These calculated values have been blurred a little, so none is exact.

Approximate HSE06 + SOC VBO (AlAs0.375Sb0.625 − GaAs0.125Sb0.875) for the AlAs1−xSbx (x = 0.625)–GaAs1−xSbx (x = 0.875) heterointerface, strained to InP (001): about -0.60 eV.
We consider Cd0.3125Mg0.6875S0.5625Te0.4375/CdS0.25Se0.625Te0.125 on CdSe(001), for which the approximate HSE06 + SOC VBO (Cd0.3125Mg0.6875S0.5625Te0.4375 − CdS0.25Se0.625Te0.125) is about -0.3 eV.
For the AlAs1−xSbx (x = 0.875)–In0.125Al0.8125Ga0.0625As heterointerface, strained to InP (001), the approximate HSE06 + SOC VBO (AlAs0.125Sb0.875 − In0.125Al0.8125Ga0.0625As) is 0.79 eV.
Estimated VBO (CaZr0.75Ti0.25O3 − LaAl0.75In0.25O3) for the CaZrxTi1−xO3 (x = 0.75)–LaAlxIn1−xO3 (x = 0.75) heterointerface, strained to LaAl0.75In0.25O3 (001) (approximate dielectric-dependent hybrid + SOC): about -0.07 eV.
Based on approximate HSE06 + SOC, the VBO (In0.25Ga0.75As − In0.1875Al0.8125As) for the InxGa1−xAs (x = 0.25)–InxAl1−xAs (x = 0.1875) heterointerface, strained to GaAs (001) is estimated at about 0.46 eV.
The approximate HSE06 + SOC number for the VBO (Si0.09375Ge0.90625 − In0.4375Al0.5625P) of the Si1−xGex (x = 0.90625)–InxAl1−xP (x = 0.4375) heterointerface, strained to Ge (110) is about 1.3 eV.
For In0.9375Al0.0625As0.875P0.125/InAs0.75P0.25 on InAs0.75P0.25(001), the approximate HSE06 + SOC VBO (In0.9375Al0.0625As0.875P0.125 − InAs0.75P0.25) is -0.02 eV.
In the approximate HSE06 + SOC description of the Al0.8125Ga0.1875As0.9375Sb0.0625–GaAs heterointerface, strained to GaAs (001), the VBO (Al0.8125Ga0.1875As0.9375Sb0.0625 − GaAs) is -0.36 eV.
